Machine-learning estimates, not calculations

Compound & Functional & Remark & Result \\
\hline
orthorhombic IrSi (010) on top of orthorhombic Ru$_2$Si (001) & estimated r2SCAN+rVV10 & - & work of separation per unit area 3.8 J m⁻² \\
Pm-3m FeRh(111) on Pm-3n Nb3Te(111) & estimated r2SCAN+rVV10 & - & work of separation per unit area 4.39 J m⁻² \\
hexagonal LiPd (10$\bar{1}$1) on top of ε-Cu$_{15}$Si$_4$ (110) & estimated r2SCAN+rVV10 & - & work of separation per unit area 2.89 J m⁻² \\
tetragonal KAlF$_4$ (001) on top of tetragonal RbAlF$_4$ (001) & estimated r2SCAN+rVV10 & - & work of separation per unit area 0.73 J m⁻² \\
cubic HfB$_{12}$ (111) on top of trigonal Ni$_2$In$_3$ (01$\bar{1}$1) & estimated r2SCAN+rVV10 & - & work of separation per unit area 2.55 J m⁻² \\
P6/mmm SrPd5(11-21) on Fm-3m ZrB12(111) & estimated r2SCAN+rVV10 & - & work of separation per unit area 3.73 J m⁻² \\
Pm-3n Mo3Ge(111) on P-3m1 HfS2(0001) & estimated r2SCAN+rVV10 & this method failed a lab check: work of separation & work of separation per unit area 1.68 J m⁻² \\
orthorhombic V$_3$B$_4$ (001) on top of bcc Cr (110) & estimated r2SCAN+rVV10 & - & work of separation per unit area 4.58 J m⁻² \\
hexagonal NbSi$_2$ (0001) on top of α-B$_6$O (0001) & estimated r2SCAN+rVV10 & this method failed a lab check: work of separation & work of separation per unit area 3.34 J m⁻² \\
P42/mnm MoO2(100) on Pm-3m SrTiO3(110) & estimated r2SCAN+rVV10 & this method failed a lab check: work of separation & work of separation per unit area 1.35 J m⁻² \\
film of Cr (110) on N-terminated δ-MoN-type MoN (11$\bar{2}$0) & estimated r2SCAN+rVV10 & this method has passed no lab check, and failed one on pairs that react & interface separation energy 3.36 J m⁻² \\
Pb(001) on S-ended Ti2SC(0001) (211 MAX structure) & estimated r2SCAN+rVV10 & this method has passed no lab check, and failed one on pairs that react & interface separation energy 0.95 J m⁻² \\
monoclinic As$_2$Se$_3$ (010) on top of perovskite LaLuO$_3$ (100) & estimated r2SCAN+rVV10 & - & work of separation per unit area 0.53 J m⁻² \\
hcp Os (0001) on top of orthorhombic Co$_2$Si (001) & estimated r2SCAN+rVV10 & - & work of separation per unit area 4.94 J m⁻² \\
cubic LaB$_6$ (111) on top of orthorhombic OsP$_2$ (001) & estimated r2SCAN+rVV10 & this method failed a lab check: work of separation & work of separation per unit area 2.43 J m⁻² \\
Pnma ThS2(100) on F-43m ZnTe(100) & estimated r2SCAN+rVV10 & - & work of separation per unit area 0.55 J m⁻² \\